Estimates, from a fitted model

Columns: ML-estimated static relative permittivity; ML-estimated atomic volume Ω [Å³]; ML-estimated Debye temperature [K]; ML-estimated bulk modulus [gigapascals]
Cmcm Si0.9Mg0.1 is 19.2 18.00 558 90
Cs$_{2}$NiO$_{8}$Se$_{2}$ is 6.3 18.14 240 31
TbSiTaO6 is 19.6 12.31 466 150
Nd2Co6Ge6O21 is 11.9 11.66 480 150
Ga$_{0.1}$In$_{0.9}$Te is 23.7 31.2 165 28
Ba$_{2}$NbS$_{6}$Tb is 39.0 24.8 266 67
bromine(V) oxide (Br$_{2}$O$_{5}$) is 8.1 15.94 222 17
LuO$_{4}$Sr$_{2}$ is 18.8 15.57 368 110
Ba$_{1.55}$Sr$_{0.45}$YNbCe$_{0.016}$O$_{6.032}$ is 40.6 14.88 446 140
Ba0.8Cd0.2F2 is 9.6 17.73 286 61
N$_{2}$OTi$_{2}$ is 43.3 11.14 628 200
Li$_{0.4}$Na$_{0.6}$Cl is 7.5 20.3 338 28
CdCl$_{6}$Pd (R$\bar{3}$, No. 148) is 7.3 23.7 198 27
Li$_{4}$MgMo$_{3}$O$_{12}$ is 7.4 12.68 419 57
GeO$_{8}$Ti$_{3}$ is 40.2 10.58 668 210
Al0.004Zn0.982Cr1.976Si0.03O4 is 9.6 10.30 583 210
O$_{12}$P$_{2}$S$_{2}$Sr is 7.0 12.79 405 45
KNiO$_{3}$ is 9.0 14.00 316 42
Bi$_{2}$Ge$_{2}$Ir$_{2}$O$_{15}$Pd$_{2}$ is 26.4 12.21 357 130
Cl$_{4}$O$_{12}$Zr is 8.1 14.85 264 22
ErScO3 is 23.4 12.17 512 180
Pnna BiNbCu0.007Mg0.0048V0.0012O4.022 is 46.4 13.81 314 100
N$_{4}$Sr$_{4}$Ti is 16.0 18.58 342 79
O$_{20}$Sm$_{3}$Ta$_{3}$Zr$_{4}$ is 28.2 12.79 461 160
BiGeNaO$_{4}$ is 15.3 14.63 311 50
BaCa$_{2}$P$_{2}$ is 13.8 30.5 294 39
MnNb$_{2}$O$_{9}$Sr$_{3}$ is 40.5 13.11 456 140
CoEu$_{2}$MnO$_{6}$ is 18.7 11.21 400 170
Ga$_{3}$In$_{2}$O$_{12}$Y$_{3}$ is 11.8 12.46 505 170
Fe$_{2}$LuSe$_{4}$ is 17.1 21.9 204 46
ZnH6Br2O3 is 6.1 13.06 242 20
O$_{9}$SiY$_{2}$Zr$_{2}$ is 15.4 12.15 558 180